## ordered Mg0.125Cd0.875Se (space group #216), Cd diffusion via vacancies, ion charge: 2, path: the easiest
ML-r2SCAN+rVV10 on a learned potential's paths results
migration barrier: 0.9 eV

## Eu3Mn2AmO8 (space group Amm2)
ML-r2SCAN+U results
shear modulus of elasticity: 66 GPa

## SrGaSbO5 (space group P-1), Ga vacancy
ML-HSE results
remark: further charges may be stable
(0/+) defect level above the top of the valence band: 1.8 eV

## Cu3Cr4O12 (space group #204)
ML-r2SCAN+U results
shear modulus of elasticity: 125 GPa

## Si6Sb65S29 glass
ML-r2SCAN+D3 results
remark: a learned potential made the glass
formation energy: -0.1 eV per atom

## RuLaSe (space group #14)
ML-HSE results
estimated band-gap energy: 0.0 eV

## SrGa2SnAs3P (space group #152)
ML-HSEsol results
electronic contribution to the dielectric constant: 11

## PdSiSe3 (space group P4/m)
ML-r²SCAN results
shear modulus of elasticity: 9 GPa

## SrGa3Se3S2 (space group #12)
ML-r2SCAN+rVV10 results
remark: without LO-TO splitting
highest phonon wavenumber at q = 0 (without LO–TO splitting): 378 cm⁻¹

## BaZn2O3 (space group Immm), Cl on O's site
ML-HSE results
remark: further charges may be stable
(−/0) defect level above the top of the valence band: 3.3 eV

## Eu7ScEr8Te16 (space group #70)
ML-r2SCAN+rVV10 results
bulk modulus: 52 GPa

## NiAl(110) on top of K2NiF4-structured Sr2TiO4(001)
ML-r2SCAN+rVV10 results
remark: this method failed a lab check
interface separation energy: 1.2 J m⁻²